# Properties predicted by machine learning for real and hypothetical materials (not first-principles results)

1. amorphous Al0.5Ho0.5O1.29N0.14/GaN interface: ML-r2SCAN with hybrid band edges (remark: a learned potential made the glass; this method failed a lab check; 4f levels left out) Ec(Al0.5Ho0.5O1.29N0.14) - Ec(GaN) 1.77 eV
2. amorphous Ta0.9Ge0.1O2.45/monolayer MoSe2 interface: ML-r2SCAN with hybrid band edges (remark: a learned potential made the glass; this method failed a lab check) Ec(Ta0.9Ge0.1O2.45) - Ec(MoSe2) 0.66 eV
3. amorphous Hf0.8Y0.2O1.9 on GaN: ML-r2SCAN with hybrid band edges (remark: a learned potential made the glass; this method failed a lab check) Ec(Hf0.8Y0.2O1.9) - Ec(GaN) 1.81 eV
4. amorphous Sc0.6Nb0.4O1.9/GaP interface: ML-r2SCAN with hybrid band edges (remark: a learned potential made the glass; this method failed a lab check) Ec(Sc0.6Nb0.4O1.9) - Ec(GaP) 0.60 eV
5. amorphous Ti0.9Ba0.1O1.9/4H-SiC interface: ML-r2SCAN with hybrid band edges (remark: a learned potential made the glass; this method failed a lab check) Ec(Ti0.9Ba0.1O1.9) - Ec(4H-SiC) -0.35 eV
6. amorphous B0.8Ge0.2O1.6/Ge interface: ML-r2SCAN with hybrid band edges (remark: a learned potential made the glass; this method failed a lab check) Ec(B0.8Ge0.2O1.6) - Ec(Ge) 3.92 eV
7. amorphous Ta0.9Sc0.1O2.4/Ge interface: ML-r2SCAN with hybrid band edges (remark: a learned potential made the glass; this method failed a lab check) Ec(Ta0.9Sc0.1O2.4) - Ec(Ge) 1.70 eV
8. amorphous B0.9Er0.1O1.95/monolayer MoSe2 interface: ML-r2SCAN with hybrid band edges (remark: a learned potential made the glass; this method failed a lab check; 4f levels left out) Ec(B0.9Er0.1O1.95) - Ec(MoSe2) 2.82 eV